Estimated by a model fitted to DFT

Q: What does ML-predicted HSE give for Fe on Al's site next to Ga on Al's site in wurtzite AlN (space group P63mc)?
A: The binding energy of the complex for (Fe_{Al}–Ga_{Al})^{1+} formed from Fe_{Al}^{1+} + Ga_{Al}^{0} (isolated defects minus complex) is 0 eV.

Task: estimate the surrogate HSE result for Mg on Al's site next to interstitial Cr in α-Al2O3 (space group R-3c).
Answer: binding energy of the complex for (Mg_{Al}–Cr_{i})^{2-} formed from Mg_{Al}^{1-} + Cr_{i}^{1-} (isolated defects minus complex) -0.19 eV

Q: What does ML-estimated HSE give for Mg on Sr's site next to Zr on Ti's site in tetragonal SrTiO3 (space group I4/mcm)?
A: The binding energy of the complex for (Mg_{Sr}–Zr_{Ti})^{0} formed from Mg_{Sr}^{0} + Zr_{Ti}^{0} (isolated defects minus complex) is -0.09 eV.

Q: What does ML-estimated HSE give for As on C's site next to C on Si's site in 4H-SiC (space group P63mc)?
A: The binding energy of the complex for (As_{C}–C_{Si})^{0} formed from As_{C}^{1+} + C_{Si}^{0} + e⁻ (isolated defects minus complex) is 1.37 eV.

Q: What does ML-HSE give for the sulfur-copper pair (S_{Si}–Cu_{Si}) in diamond cubic Si?
A: The binding energy of the complex for E_F at the VBM (isolated defects minus complex) is 1.46 eV.

Q: What does ML-estimated HSE give for Hf on Ga's site next to Nb on Ga's site in wurtzite GaN (space group P63mc)?
A: The binding energy of the complex for (Hf_{Ga}–Nb_{Ga})^{2+} formed from Hf_{Ga}^{1+} + Nb_{Ga}^{1+} (isolated defects minus complex) is -0.24 eV.

Task: estimate the ML-predicted HSE result for Mg on B's site next to interstitial F in BN (space group F-43m).
Answer: binding energy of the complex for neutral pair from neutral constituents (isolated defects minus complex) 2.78 eV

Q: What does ML-predicted HSE give for the sulfur-molybdenum pair (S_{O}–Mo_{Hf}) in HfO2 (space group Pca2_1)?
A: The binding energy of the complex for (Mo_{Hf}–S_{O})^{2+} formed from Mo_{Hf}^{2+} + S_{O}^{0} (isolated defects minus complex) is 0.82 eV.

Q: What does surrogate HSE give for the chromium-boron pair (Cr_{i}–B_{C}) in C (space group Fd-3m)?
A: The binding energy of the complex for (B_{C}–Cr_{i})^{0} formed from B_{C}^{1-} + Cr_{i}^{1+} (isolated defects minus complex) is 1.52 eV.

Task: estimate the estimated HSE result for the zinc-gallium pair (Zn_{Ge}–Ga_{Ge}) in Ge-I.
Answer: binding energy of the complex for (Ga_{Ge}–Zn_{Ge})^{2-} formed from Ga_{Ge}^{1-} + Zn_{Ge}^{2-} + h⁺ (isolated defects minus complex) -0.38 eV

Q: What does ML-estimated HSE give for the strontium-fluorine pair (Sr_{Cd}–F_{Te}) in cubic CdTe?
A: The binding energy of the complex for neutral pair from neutral constituents (isolated defects minus complex) is 0.67 eV.

Task: estimate the ML-estimated HSE result for the nitrogen-iron pair (N_{i}–Fe_{i}) in bixbyite In2O3 (space group Ia-3).
Answer: binding energy of the complex for neutral pair from neutral constituents (isolated defects minus complex) 1.49 eV

Q: What does estimated HSE give for Hf on Si's site next to S on O's site in α-quartz SiO2 (space group P3221)?
A: The binding energy of the complex for (Hf_{Si}–S_{O})^{1+} formed from Hf_{Si}^{0} + S_{O}^{1+} (isolated defects minus complex) is 0.68 eV.

Q: What does surrogate HSE give for the vacancy-lanthanum pair (V_{O}–La_{Zn}) in wurtzite ZnO (space group P6_3mc)?
A: The binding energy of the complex for E_F at the CBM (isolated defects minus complex) is 0.29 eV.

Q: What does ML-estimated HSE give for the sodium-lanthanum pair (Na_{i}–La_{Al}) in zinc blende AlAs?
A: The binding energy of the complex for E_F at midgap (isolated defects minus complex) is 0.2 eV.

Task: estimate the ML-estimated HSE result for the zinc-phosphorus pair (Zn_{Ga}–P_{O}) in InGaZnO4 (space group P2/m) (long-range-ordered alloy).
Answer: binding energy of the complex for (P_{O}–Zn_{Ga})^{2-} formed from P_{O}^{1-} + Zn_{Ga}^{1-} (isolated defects minus complex) -0.34 eV